Estimates, from a fitted model

For each compound: ML-estimated fundamental gap [eV]; ML-estimated coefficient of thermal expansion [ppm/K]
CsTbSe0.02S1.98, 3.5 15.1
DyAl3Pb2O8, 4.2 6.7
K0.25Na0.75F, 10.7 32.5
Gd2Cu3Si3O12, 2.9 6.4
Rb2La2As2S9, 2.6 21.0
BaRb2GeS4, 3.7 23.7
LiGaGe3S8, 3.2 10.4
Ca4Si8H2O21 (#2), 7.4 10.2